Estimates, from a fitted model

# ML-estimated energy of formation [eV/atom]; ML-estimated melting point [kelvin]; ML-estimated average atomic volume [Å³]
TeBr₆: -0.33 334 35.0
copper gold sulfide Cu₃AuS₂ (space group I4₁32, no. 214): -0.21 1097 16.41
sodium iron fluoride Na₃Fe₄F₁₅: -2.69 1012 12.95
potassium antimonide K₃Sb₂: -0.53 905 39.7
CdAsH₃O₅: -1.30 808 11.04
lithium tantalum selenide LiTaSe₃ (space group R3̄c, no. 167): -0.99 1191 21.6
Li₂SeO₃: -1.77 904 11.80
K₃Y₂AlCr₃O₁₅: -2.53 1254 15.19